1. rhombohedral LiTaO3(11-20) on cubic BaSnO3(110): ML-r2SCAN+rVV10 (remark: this method failed a lab check) work of separation (WoS) 3.01 J/m²
2. hexagonal Be(10-10) on hexagonal TaB2(10-12): ML-r2SCAN+rVV10 (remark: this method failed a lab check) work of separation (WoS) 3.62 J/m²
3. oP10-CrB4(100) on tetragonal InGaP2(100) [zincblende (110)]: ML-r2SCAN+rVV10 (remark: this method failed a lab check) work of separation (WoS) 2.97 J/m²
4. fcc Co(111) on tetragonal Ca3BN3(110): ML-r2SCAN+rVV10 (remark: this method failed a lab check) work of separation (WoS) 1.59 J/m²
5. cubic KBr(100) on stannite Ag2ZnSnS4(001): ML-r2SCAN+rVV10 (remark: this method failed a lab check) work of separation (WoS) 0.41 J/m²
6. β-PbF2(110) on orthorhombic MoO3(100): ML-r2SCAN+rVV10 (remark: this method failed a lab check) work of separation (WoS) 0.20 J/m²
7. tetragonal Cu2ZnSiTe4(110) on cubic CaSe(100): ML-r2SCAN+rVV10 (remark: this method failed a lab check) work of separation (WoS) 0.40 J/m²
8. Pnma CaTiO3(001) on Fd-3m Ge(110), fit 2: ML-r2SCAN+rVV10 (remark: this method failed a lab check) work of separation (WoS) 1.14 J/m²